Crystal & Space group & System & Theory & Remark & Result \\
\hline
Ti(0001) deposited on ZnTiO$_{3}$(10$\bar{1}$4) & - & - & ML-r2SCAN+rVV10 with HSE06 band edges & - & n-type SBH 0.89 eV \\
BeCd$_{2}$TeS$_{2}$ & #44 & temperature: 300 & ML-r2SCAN+rVV10 & - & κ$_{L}$ (avg., isotopically pure, 300 K, r2SCAN-BTE) 5.7 W/m·K \\
Sc$_{3}$LaN$_{4}$ & #13 & - & ML-r2SCANh & - & E$_{f}$ -1.86 eV atom⁻¹ \\
PbBaNa$_{2}$Br$_{6}$(21$\bar{3}$1) surface & #146 & - & ML-r2SCAN+rVV10 & - & ionisation energy 6.49 eV \\
Fm-3m BaTe(100) on P4mm PbTiO3(100) & - & - & ML-r2SCAN+rVV10 with HSE06 band edges & - & valence band offset of BaTe with respect to PbTiO$_{3}$ 1.85 eV \\
BaTiO$_{3}$/SrHf$_{x}$Ge$_{1-x}$O$_{3}$ (x = 0.5) heterojunction grown on K$_{0.5}$Ag$_{0.5}$Ta$_{0.25}$Sb$_{0.75}$O$_{3}$(001) & - & - & an ML model of a dielectric-dependent hybrid + SOC & this method failed a lab check & valence band offset of BaTiO$_{3}$ with respect to SrHf$_{0.5}$Ge$_{0.5}$O$_{3}$ 0.73 eV \\
melt-quenched amorphous Si$_{0.64}$Sr$_{0.31}$Zr$_{0.05}$O$_{1.69}$ & - & - & ML-r2SCAN+rVV10 & a learned potential made the glass & density ρ 3.24 g cm⁻³ \\
MnAu2Ni5 & Fmm2 & - & ML-r²SCAN & - & E$_{f}$ -0.02 eV atom⁻¹ \\